Learned estimates of DFT results for materials that may not exist (not simulated directly):

Formula & Method & Remark & Valence band offset (InAs relative to CdS0.1875Se0.8125) [eV] \\
\hline
InAs/CdS0.1875Se0.8125 on GaSb(001) & ML-HSE06 + spin-orbit coupling & this method failed a lab check & 0.83 \\